Estimated by a model fitted to DFT

Calculations on the Cu_Zn–Sr_Zn complex in B4 ZnO with surrogate HSE06 yield a binding energy (positive if they attract) (Fermi level at mid-gap) of 0.11 eV.

Calculations on Mo on Hf's site next to Zr on Hf's site in monoclinic HfO2 (space group P21/c) with surrogate HSE06 (remark: shallow levels aren't counted) yield a transition level above valence band (+2/+1) of 2.57 eV.

With estimated r²SCAN, we obtain for Ag-vacancy-assisted migration of Ag-site P in Ag (space group Fm-3m) (fcc) a migration barrier of 0.5 eV.

Calculations on the Pd_Si–Mn_i complex in c-Si with ML-predicted HSE06 (remark: shallow levels aren't counted) yield a transition level above valence band (+2/+1) of 0.04 eV.

Calculations on the C_Te–S_Te complex in zincblende ZnTe with ML-estimated HSE06 yield a binding energy (positive if they attract) (Fermi level at mid-gap) of 0.02 eV.

Calculations on the I_O–Li_Al complex in sapphire (Al2O3) with ML-HSE06 (remark: shallow levels aren't counted) yield a transition level below conduction band (+4/+3) of 7.44 eV.

With ML-predicted HSE06, we obtain for the H_i–N_i complex in β-Si3N4 (space group P6_3/m) a binding energy (positive if they attract) (H_i(+1) + N_i(-1) → H_i–N_i(0)) of 2.6 eV.

With estimated HSE06, we obtain for the C_In–F_i complex in zincblende InP a binding energy (positive if they attract) (C_In(+1) + F_i(-1) → C_In–F_i(0)) of 0.79 eV.

With estimated HSE06, we obtain for the Ga_Zr–La_Zr complex in zircon-type ZrSiO4 a binding energy (positive if they attract) (Ga_Zr(+1) + La_Zr(0) → Ga_Zr–La_Zr(+1)) of 0.81 eV.

Calculations on the As_O–La_Y complex in C-type Y2O3 with ML-HSE06 yield a binding energy (positive if they attract) (As_O(-1) + La_Y(-1) → As_O–La_Y(-2)) of 0.13 eV.

With ML-estimated HSE06, we obtain for interstitial Li next to interstitial Li in zinc-blende GaAs (space group F-43m) (remark: shallow levels aren't counted) a transition level above valence band (+2/0) of 1.26 eV.

Calculations on Mn_i diffusion in YOF (space group R-3m) (rhombohedral, 3+ charge state) with surrogate r²SCAN yield a migration barrier of 1.76 eV.

Calculations on the Be_In–Fe_i complex in indium gallium zinc oxide (InGaZnO4) (space group P2/m) (modeled as an ordered alloy) with surrogate HSE06 (remark: shallow levels aren't counted) yield a transition level above valence band (+3/+2) of 0.78 eV.

With surrogate r²SCAN, we obtain for Co_i diffusion in SiC (space group F-43m) (3C, 2+ charge state) a migration barrier of 2.44 eV.

Calculations on Mn on Ga's site next to interstitial Na in wurtzite GaN (space group P63mc) with estimated HSE06 (remark: shallow levels aren't counted) yield a transition level above valence band (+2/+1) of 0.43 eV.

With ML-estimated r²SCAN, we obtain for Zn-vacancy-assisted migration of Zn-site Sn in zinc selenide (ZnSe) (space group F-43m) (zinc-blende, neutral charge state) a migration barrier of 1.64 eV.